Sr₂PO₃N (Pnma), Li substitutional on Sr / ML-DD-RSH-CAM (remark: further charges may be stable) / transition level above valence band (0/-1) 1.82 eV
hexagonal cesium cadmium bromide, Se substitutional on Br / ML-DD-RSH-CAM (remark: further charges may be stable) / transition level above valence band (0/-1) 2.77 eV
Y₂GeNbN₅ (Cmc2₁), N interstitial / ML-r2SCAN with HSE06 band edges (remark: further charges may be stable) / transition level above valence band (0/-1) 1.16 eV
CuGaSeS (I2₁2₁2₁), Fe substitutional on Ga / ML-r2SCAN with HSE06 band edges (remark: further charges may be stable) / transition level above valence band (0/-1) 0.91 eV
Ba3MgTa2O9 (P-3m1), W on Ta's site / ML-HSE06 (remark: further charges may be stable) / transition level above valence band (0/-1) 4.18 eV
LaOF (P4/nmm), Mg on La's site / ML-DD-RSH-CAM (remark: further charges may be stable) / transition level above valence band (0/-1) 2.22 eV
Ca₂AuSb (Fm3̄m), O substitutional on Sb / ML-r2SCAN+rVV10 with HSE06 band edges (remark: further charges may be stable) / transition level above valence band (0/-1) 0.06 eV
BaIn₂Se₄ (Fddd), Ag substitutional on Se / ML-HSE06 (remark: further charges may be stable) / transition level above valence band (0/-1) 2.09 eV
β-silver aluminate, Cu substitutional on Al / ML-HSE06 (remark: further charges may be stable) / transition level above valence band (0/-1) 1.20 eV
MgSnTe2 (R3m), Sn vacancy / ML-r2SCAN+rVV10 with HSE06 band edges (remark: further charges may be stable) / transition level above valence band (0/-1) 0.05 eV
Ba₃In(BO₃)₃ (R3̄), vacancy on the O sublattice / ML-DD-RSH-CAM (remark: further charges may be stable) / transition level above valence band (0/-1) 6.64 eV
Be₂Ge₂AsP₃ (C2), C substitutional on As / ML-HSE06 (remark: further charges may be stable) / transition level above valence band (0/-1) 0.04 eV
BaAsSe₃ (P2₁/c), B substitutional on Se / ML-HSE06 (remark: further charges may be stable) / transition level above valence band (0/-1) 1.49 eV
calcium selenide (Fm3̄m), N substitutional on Se / ML-r2SCAN+rVV10 with HSE06 band edges (remark: further charges may be stable) / transition level above valence band (0/-1) 0.92 eV
BaGeTeO₆ (P6̄c2), N substitutional on O / ML-DD-RSH-CAM (remark: further charges may be stable) / transition level above valence band (0/-1) 4.54 eV
CdTe (P6422), Li on Cd's site / ML-r2SCAN+rVV10 with HSE06 band edges (remark: further charges may be stable) / transition level above valence band (0/-1) 0.01 eV